## Ca12Si2GeSb4As8 (R3m)
ML-r2SCAN results
average electron effective mass: 0.37 mₑ

## Y₂CdF₈ (#14)
ML-r2SCAN results
average electron effective mass: 0.70 mₑ

## Sr₃Sn₂GeS₆ (#166)
ML-r2SCAN results
average electron effective mass: 0.29 mₑ

## C7H8N2 (C222)
ML-r2SCAN results
average electron effective mass: 3.6 mₑ

## C₁₈H₈N₂ (#14)
ML-r2SCAN results
average electron effective mass: 3.8 mₑ

## C6H10N2Na2O10S2Zn (P21/c)
ML-r2SCAN+rVV10 results
average electron effective mass: 4.9 mₑ

## Cs₂RbBiCl₆ (#14)
ML-r2SCAN+rVV10 results
average electron effective mass: 1.42 mₑ

## Sr₂LaTaN₄ (#31)
ML-r2SCAN results
average electron effective mass: 0.79 mₑ

## Sr₂(HF)₃(AsF₆)(BF₄)₂F (#194)
ML-r2SCAN results
average electron effective mass: 4.6 mₑ

## Na2Zn3HfP4 (Cm)
ML-r2SCAN results
average electron effective mass: 0.49 mₑ

## Ga₂TiO₄F₂ (#63)
ML-r2SCAN results
average electron effective mass: 2.47 mₑ

## HgGa2S4 (I-4)
ML-r2SCAN+rVV10 results
average electron effective mass: 0.221 mₑ